Estimated by a model fitted to DFT

Compound & Method & Remark & Work of separation W$_{sep}$ [J m⁻²] \\
\hline
TaSi$_2$ (10$\bar{1}$0) [P6$_4$22] grown on CdS (11$\bar{2}$0) [P6$_3$mc] & ML-estimated r²SCAN+rVV10 & this method failed a lab check: work of separation & 1.54 \\